Surrogate-model predictions

Q: What does ML-HSE06 give for a complex of Cu on the Hf site and a W atom occupying a Hf site in polar orthorhombic HfO2?
A: The energy released by the reaction Cu_Hf(-2) + W_Hf(+2) → Cu_Hf–W_Hf(0) is 1.15 eV.

Task: estimate the estimated HSE06 result for the Au_C-Sn_C complex in C (Fd-3m).
Answer: binding energy (positive if they attract) (Au_C(0) + Sn_C(0) → Au_C–Sn_C(0)) 2.8 eV

Task: estimate the estimated HSE06 result for a complex of Fe replacing a Zr atom and interstitial Cu in monoclinic ZrO2 (P21/c).
Answer: association energy for Fe_Zr(-2) + Cu_i(-1) → Fe_Zr–Cu_i(-3) 0.23 eV

Task: estimate the estimated HSE06 result for a nearest-neighbor pair of zirconium substituting for gallium and substitutional phosphorus on the nitrogen sublattice in wurtzite GaN.
Answer: binding energy (positive if they attract) (between neutral defects) -0.21 eV

Task: estimate the ML-HSE06 result for Au on Ge's site next to interstitial N in germanium.
Answer: pair binding energy (Au_Ge(-1) + N_i(+1) → Au_Ge–N_i(0)) 1.16 eV

Q: What does estimated HSE06 give for Lu occupying one In site and As on the O sublattice side by side in bixbyite In2O3?
A: The complex binding energy for total charge +5 is 0.13 eV.

Task: estimate the ML-predicted HSE06 result for Ta in place of one Al atom beside C replacing an Al atom in α-Al2O3 (R-3c).
Answer: binding energy of the pair in charge state -5 2.82 eV

Task: estimate the ML-HSE06 result for Ca on Si's site next to Sb on Si's site in β-Si3N4.
Answer: neutral-state association energy 3.84 eV

Task: estimate the ML-predicted HSE06 result for the Al_Zn-Li_i complex in wurtzite ZnO.
Answer: binding energy when E_F lies at mid-gap -0.59 eV

Task: estimate the ML-predicted HSE06 result for interstitial Li with the N-on-Si substitution as its nearest neighbour in 4H-SiC.
Answer: binding energy in the neutral charge state 2.63 eV

Task: estimate the surrogate HSE06 result for substitutional Ta on the Si site adjacent to the Ti-on-Si substitution in Si-I.
Answer: binding energy of the +1 complex 0.31 eV

Task: estimate the ML-HSE06 result for interstitial F next to interstitial Li in α-quartz SiO2.
Answer: pair binding energy at total charge +1 0.21 eV

Q: What does surrogate HSE06 give for the 1NN complex of one Mo atom in place of a host B atom with substitutional Ta on the B site in BN (F-43m)?
A: The binding energy of the pair in charge state -2 is 1.94 eV.

Task: estimate the estimated HSE06 result for Be on the La sublattice directly beside Si at a site normally held by La in hexagonal La2O3 (P-3m1).
Answer: fixed-charge binding energy for Be_La(-3) + Si_La(-1) → Be_La–Si_La(-4) 0.51 eV

Q: What does estimated HSE06 give for the 1NN complex of one Cr atom in an interstitial position with a single Si atom replacing Ga in InGaZnO4 (P2/m) (an ordered alloy)?
A: The fixed-charge binding energy for Si_Ga(+1) + Cr_i(+2) → Si_Ga–Cr_i(+3) is -0.59 eV.

Q: What does ML-estimated HSE06 give for a complex of Lu replacing a Ga atom and a Li_i interstitial in β-Ga2O3?
A: The binding energy (positive if they attract) (Lu_Ga(0) + Li_i(+1) → Lu_Ga–Li_i(+1)) is 0.06 eV.

Q: What does ML-HSE06 give for gallium in place of one oxygen atom paired with substitutional lanthanum on the tin sublattice in rutile SnO2 (P42/mnm)?
A: The binding energy (positive if they attract) (Fermi level at the conduction band's bottom) is 0.09 eV.

Q: What does ML-estimated HSE06 give for interstitial C beside a Zn_Ga substitution in zinc-blende GaP?
A: The charge-conserving binding energy for Zn_Ga(-1) + C_i(+2) → Zn_Ga–C_i(+1) is 1.31 eV.

Task: estimate the surrogate HSE06 result for Cu replacing a Ga atom paired with a Mn interstitial in zinc-blende GaAs (F-43m).
Answer: complex binding energy for total charge +1 1.31 eV

Task: estimate the surrogate HSE06 result for iron replacing a lanthanum atom beside substitutional chlorine on the oxygen sublattice in rhombohedral LaAlO3 (R-3c).
Answer: association energy for Cl_O(+1) + Fe_La(-3) → Cl_O–Fe_La(-2) 1.31 eV

Task: estimate the ML-predicted HSE06 result for Ti at a site normally held by Ge adjacent to W on the Ge sublattice in rutile GeO2.
Answer: binding energy (positive if they attract) (Ti_Ge(0) + W_Ge(0) → Ti_Ge–W_Ge(0)) 0.14 eV

Task: estimate the ML-predicted HSE06 result for a complex of the Na_i defect and the Zr_Ti substitutional defect at nearest-neighbour separation in anatase TiO2.
Answer: Fermi-level-dependent binding energy at mid-gap -0.08 eV

Q: What does estimated HSE06 give for Be on Sr's site next to Fe on Sr's site in tetragonal SrTiO3?
A: The fixed-charge binding energy (q = -1) is 0.04 eV.